Values estimated by a neural network for known or invented materials

With ML-r2SCAN, we obtain for iodine in gold at 400 K a ΔG_seg at grain boundaries of -0.77 eV. With ML-r2SCAN, we obtain for tantalum in aluminum at 700 K a ΔG_seg at grain boundaries of -0.31 eV. With ML-r2SCAN, we obtain for palladium in molybdenum at 400 K a ΔG_seg at grain boundaries of -1.21 eV. Calculations on fluorine in copper at 700 K with ML-r2SCAN yield a ΔG_seg at grain boundaries of -0.92 eV. Calculations on strontium in rhodium at 550 K with ML-r2SCAN yield a ΔG_seg at grain boundaries of -1.85 eV. With ML-r2SCAN, we obtain for bromine in ruthenium at 600 K a ΔG_seg at grain boundaries of -1.58 eV. With ML-r2SCAN, we obtain for rhodium in cobalt at 550 K a ΔG_seg at grain boundaries of -0.23 eV. With ML-r2SCAN, we obtain for nitrogen in platinum at 650 K a ΔG_seg at grain boundaries of -0.36 eV. With ML-r2SCAN, we obtain for O in Ni at 750 K a ΔG_seg at grain boundaries of -1.29 eV. With ML-r2SCAN, we obtain for tellurium in copper at 800 K a ΔG_seg at grain boundaries of -0.92 eV. Calculations on oxygen in aluminum at 800 K with ML-r2SCAN yield a ΔG_seg at grain boundaries of -0.30 eV. Calculations on sulfur in copper at 400 K with ML-r2SCAN yield a ΔG_seg at grain boundaries of -1.04 eV. Calculations on thallium in platinum at 900 K with ML-r2SCAN yield a ΔG_seg at grain boundaries of -0.41 eV. Calculations on ruthenium in rhodium at 800 K with ML-r2SCAN yield a ΔG_seg at grain boundaries of -0.10 eV. With ML-r2SCAN, we obtain for Hg in Co at 750 K a ΔG_seg at grain boundaries of -0.70 eV. Calculations on molybdenum in cobalt at 600 K with ML-r2SCAN yield a ΔG_seg at grain boundaries of -0.28 eV. With ML-r2SCAN, we obtain for calcium in aluminum at 500 K a ΔG_seg at grain boundaries of -1.11 eV. With ML-r2SCAN, we obtain for O in Cu at 650 K a ΔG_seg at grain boundaries of -0.83 eV. With ML-r2SCAN, we obtain for technetium in copper at 650 K a ΔG_seg at grain boundaries of -0.30 eV. Calculations on Se in Ru at 600 K with ML-r2SCAN yield a ΔG_seg at grain boundaries of -1.23 eV. With ML-r2SCAN, we obtain for scandium in aluminum at 700 K a ΔG_seg at grain boundaries of -0.37 eV. With ML-r2SCAN, we obtain for phosphorus in cobalt at 600 K a ΔG_seg at grain boundaries of -0.87 eV. With ML-r2SCAN, we obtain for Ru solute in hcp Co at 800 K a ΔG_seg at grain boundaries of -0.20 eV. With ML-r2SCAN, we obtain for selenium in tantalum at 500 K a ΔG_seg at grain boundaries of -1.68 eV.